ML-r2SCAN predicts that K3AsSe2Te2 in P1 has a largest longitudinal g of 224 mV m/N.

ML-HSE06 predicts that Mn7CoLa3Ca4S24 in R3 has a magnetic moment of 0.272 μB per atom.

ML-r2SCAN+U predicts that Mn4Rb3Cs3F14 in C2 has a mean phonon frequency of 182 cm-1.

ML-r2SCAN predicts that Y3Rh9Mn3P2 in P-62m has an elastic constant (C33) of 259 GPa.

ML-r2SCAN+rVV10 predicts that Cs2GeSe2S in C2/m has a vibrational free energy (200 K) of -18.9 meV/atom.

ML-r2SCAN + spin-orbit coupling predicts that Zr3Na4Br2O8 in P2_1 has a valence spin splitting coefficient α of 0.0839 eV Å.

ML-r2SCAN + spin-orbit coupling gives C14O4Cl4H6 in P-1 a conduction spin splitting of 0.0 meV.

ML-r2SCAN+rVV10 predicts that C8H20F22O6 in P-1 has a volume of 9.07 Å³ per atom.

ML-r2SCAN+U shifted to the HSE06 gap gives Mg6O5F7 in P1 a birefringence at 589 nm of 0.109.

ML-r2SCAN+rVV10 predicts that C5K4BrITe in Pna2_1 has a distance to the next valence band of 0.002 eV.

ML-r2SCAN + spin-orbit coupling gives C10H9FN2O6 in P-1 a valence spin splitting coefficient α of 0.0000 eV Å.

ML-r2SCAN predicts that Sr2Pt6SiB in R-3m has a lowest plasmon of 13.2 eV.